Within ML-r2SCAN, the (150) YCaSnAs surface in Cmcm is found to have a surface energy per unit area of 0.7 J/m^2.

La as a dilute alloying solute in bcc molybdenum was studied in ML-r2SCAN, where its E_sol relative to the pure solute element equals 3.4 eV.

Pm_Cd in ordered Cd0.5Zn0.5S in Pna21 was studied in ML-HSE06 (remark: further charges may be stable; 4f levels left out), where its E(+/0) - E_VBM equals 2.7 eV.

Within ML-r²SCAN+rVV10 with HSE06 band edges, the Cu2HgSiS4 (010)/monoclinic Ga2O3 (100) heterojunction is found to have a band offset VBM(film) − VBM(substrate) of 2.1 eV.

crystalline Ni3Ru on amorphous HfO2 with 4.5 O/nm² between them was studied in ML-r2SCAN (remark: a learned potential made the glass; this method failed a lab check), where its effective work function (EWF) equals 5.3 eV.

ZrPtGa in P-6m2 was studied in ML-PBEsol, where its E_form equals -1.0 eV atom⁻¹.

Pt3Sb on amorphous ZrO2 was studied in ML-r2SCAN (remark: a learned potential made the glass), where its unrelaxed W_ad equals 0.6 J/m^2.

Within ML-HSE06, Dy_Zn in zinc metagermanate (ZnGeO3) in R-3 (remark: further charges may be stable; 4f levels left out) is found to have an E(+/0) - E_VBM of 4.5 eV.

Within ML-r2SCAN, Ra3B17O4 in Pmn21 is found to have a predicted electronic band gap of 0.0 eV.

Within ML-r2SCAN, the (001) ZrCu2P4 surface in I4/mmm is found to have a surface energy per unit area of 0.7 J/m^2.

CuGaSiTe4 in Pc was studied in ML-r²SCAN+rVV10, where its hole eff. mass equals 0.5 m_e.

Within ML-RPBE, the (103) KRhGa2 surface in P4/nmm is found to have a ΔE_H (RPBE) of -0.2 eV.